Surrogate-model predictions

ML-estimated DFT-r2SCAN predicts that migration of the zinc interstitial in diamond-cubic carbon (space group Fd-3m) (q=+1) has a migration barrier of 0.93 eV.

ML-predicted DFT-HSE06 gives the (O(i) + Zr(Si)) complex in beta-silicon nitride a pairing energy (Fermi energy at mid-gap, > 0 is attractive) of 1.25 eV.